Surrogate-model predictions

1. low quartz (SiO2), first-neighbour pair formed by an extra O atom between lattice sites and I substituting for O: ML-estimated HSE06 (remark: shallow levels aren't counted) ε(0/-1) above the valence band maximum 3.8 eV
2. 4H-SiC, N at a site normally held by C as a nearest neighbour of the Y_C substitutional defect: surrogate HSE06 (remark: shallow levels aren't counted) +3/+2 level relative to the VBM 0.27 eV
3. theta-Al2O3, 1NN complex of a single Sc atom replacing Al with C at a site normally held by O: ML-estimated HSE06 (remark: shallow levels aren't counted) E(+2/+1) − E_VBM 2.32 eV